# Neural-network predictions for real and hypothetical materials (not first-principles results)

compound & space group & case & method & remark & result \\
\hline
hexagonal HoCsSe2 & P6_3/mmc & - & ML-HSE06 & 4f levels left out & predicted E_gap 2.6 eV \\
ruthenium diphosphide (010) (Pnnm)/barium disilicate (100) (Pnma) & - & - & ML-r²SCAN+rVV10 & this method failed a lab check & ideal work of separation (W_sep) 0.2 J/m2 \\
amorphous Ni65Pt23B12 & - & - & ML-r2SCAN & a learned potential made the glass; the modulus is about 15% above a fully relaxed glass's & Young's modulus (Y) 117 GPa \\
TlCdP3TeO10F2 & P212121 & - & ML-r2SCAN & - & direction-averaged phonon thermal conductivity of the isotopically pure crystal at 300 K from the Boltzmann transport equation with r2SCAN 0.7 W/m-K \\
In0.1875Al0.8125As0.9375P0.0625/In0.1875Al0.3125Ga0.5As0.875Sb0.125 interface on GaAs(001) & - & - & ML-HSE06 + SOC & this method failed a lab check & valence band lineup (In0.1875Al0.8125As0.9375P0.0625 measured from In0.1875Al0.3125Ga0.5As0.875Sb0.125) -0.6 eV \\
Sr3HgO4 & P-43m & at 300 K & ML-r2SCAN & - & κ_L (isotopically pure) 5 W/m-K \\
amorphous Y51Si49 oxynitride with 21% N & - & - & ML-r2SCAN & a learned potential made the glass & ΔE_f -3.0 eV atom⁻¹ \\
monoclinic Ac5O4F7 & C2 & - & ML-r2SCAN & - & m_h 4 m₀ \\
amorphous Ta45La43Sb12 oxide & - & - & ML-r2SCAN & a learned potential made the glass & ΔE_f -3.1 eV atom⁻¹ \\
orthorhombic BiInMnCrTi4 & Pmm2 & - & ML-r2SCAN & - & bulk modulus B_0 92 GPa \\
orthorhombic Ta21Se4S3 & Pmm2 & (Ta_Se + Se_Ta) defect complex, charge: 0 & ML-r2SCAN & - & close anti-site pair energy 1.4 eV \\
rhombohedral Ba2YGe9 & R-3m & (10-11) surface plane & ML-r2SCAN & - & surface energy σ 0.5 J/m2 \\
ZrPt3/aluminum nitride (0001) Schottky junction & - & - & ML-r2SCAN & - & interface energy E_int 2.0 J/m2 \\
AlSb0.5625As0.4375/gallium antimonide interface on InAs(001) & - & - & ML-HSE06 + SOC & this method failed a lab check & valence band lineup (AlAs0.4375Sb0.5625 measured from GaSb) -0.6 eV \\
monoclinic Eu2MnB2O6 & C2/m & (010) surface plane & ML-r²SCAN+U & - & surface energy σ 0.9 J/m2 \\
hexagonal Nb3FeMg4N8 & P6_3/mmc & - & ML-r2SCAN & - & ħω_p 1.5 eV \\